Predictions of a model fitted to DFT for real and hypothetical materials (not calculations).

Q: What does ML-r²SCAN give for a Ti₃Y electrode on a-SiO₂ (remark: a learned potential made the glass)?
A: The unrelaxed work of separation is 3.3 J/m².

Q: What does ML-r²SCAN give for a HfMo electrode on a-HfSiO₄ (remark: a learned potential made the glass)?
A: The unrelaxed work of separation is 2.7 J/m².

Q: What does ML-r²SCAN give for crystalline PdRe on amorphous HfO2 with 2 O/nm² between them (remark: a learned potential made the glass)?
A: The unrelaxed work of separation is 2.2 J/m².

Task: estimate the ML-r²SCAN result for a crystalline NbZrC₂ electrode on a-ZrO₂, with 4.5 O/nm² at the interface (remark: a learned potential made the glass).
Answer: unrelaxed work of separation 3.8 J/m²

Q: What does ML-r²SCAN give for a RuTa electrode on a-SiO₂ (remark: a learned potential made the glass)?
A: The unrelaxed work of separation is 1.7 J/m².

Q: What does ML-r²SCAN give for a Hf₃Co electrode on a-HfO₂, with 4.5 O/nm² at the interface (remark: a learned potential made the glass)?
A: The unrelaxed work of separation is 3.8 J/m².

Task: estimate the ML-r²SCAN result for a largely disordered Ca₃Al electrode on a-Al₂O₃, with 7 O/nm² at the interface (remark: a learned potential made the glass).
Answer: unrelaxed work of separation 2.5 J/m²

Task: estimate the ML-r²SCAN result for a crystalline Ta₃Zr electrode on a-Al₂O₃ (remark: a learned potential made the glass).
Answer: unrelaxed work of separation 3.5 J/m²

Task: estimate the ML-r²SCAN result for a CoSi electrode on a-HfO₂ (remark: a learned potential made the glass).
Answer: unrelaxed work of separation 1.5 J/m²

Q: What does ML-r²SCAN give for a Ga₃Y electrode on a-Al₂O₃ (remark: a learned potential made the glass)?
A: The unrelaxed work of separation is 1.5 J/m².

Q: What does ML-r²SCAN give for a crystalline TiN electrode on a-HfO₂ (remark: a learned potential made the glass)?
A: The unrelaxed work of separation is 1.8 J/m².

Task: estimate the ML-r²SCAN result for crystalline Ir3Sr on amorphous ZrO2 with 7 O/nm² between them (remark: a learned potential made the glass).
Answer: unrelaxed work of separation 2.9 J/m²

Q: What does ML-r²SCAN give for a crystalline HfAlN₂ electrode on a-ZrO₂, with 4.5 O/nm² at the interface (remark: a learned potential made the glass)?
A: The unrelaxed work of separation is 5.4 J/m².

Task: estimate the ML-r²SCAN result for crystalline HfTi on amorphous ZrO2 with 7 O/nm² between them (remark: a learned potential made the glass).
Answer: unrelaxed work of separation 3.5 J/m²

Task: estimate the ML-r²SCAN result for a Pt₃Ba electrode on a-ZrO₂ (remark: a learned potential made the glass).
Answer: unrelaxed work of separation 1.7 J/m²

Task: estimate the ML-r²SCAN result for largely disordered Nb3Ca on amorphous Al2O3 (remark: a learned potential made the glass).
Answer: unrelaxed work of separation 3.7 J/m²

Q: What does ML-r²SCAN give for a largely disordered AuTl electrode on a-Al₂O₃, with 4.5 O/nm² at the interface (remark: a learned potential made the glass)?
A: The unrelaxed work of separation is 2.0 J/m².

Task: estimate the ML-r²SCAN result for a crystalline NbZrN₂ electrode on a-Al₂O₃ (remark: a learned potential made the glass).
Answer: unrelaxed work of separation 1.2 J/m²

Q: What does ML-r²SCAN give for a VHf electrode on a-HfSiO₄ (remark: a learned potential made the glass)?
A: The unrelaxed work of separation is 2.9 J/m².

Q: What does ML-r²SCAN give for a crystalline Mo₃TaC₄ electrode on a-HfO₂ (remark: a learned potential made the glass)?
A: The unrelaxed work of separation is 1.5 J/m².

Q: What does ML-r²SCAN give for Y3Cd on amorphous SiO2 (remark: a learned potential made the glass)?
A: The unrelaxed work of separation is 3.1 J/m².

Q: What does ML-r²SCAN give for a crystalline TiZrC₂ electrode on a-HfO₂ (remark: a learned potential made the glass)?
A: The unrelaxed work of separation is 1.8 J/m².

Task: estimate the ML-r²SCAN result for a Ni₃Pt electrode on a-ZrO₂, with 2 O/nm² at the interface (remark: a learned potential made the glass).
Answer: unrelaxed work of separation 2.3 J/m²

Task: estimate the ML-r²SCAN result for PtTa on amorphous ZrO2 with 4.5 O/nm² between them (remark: a learned potential made the glass).
Answer: unrelaxed work of separation 3.8 J/m²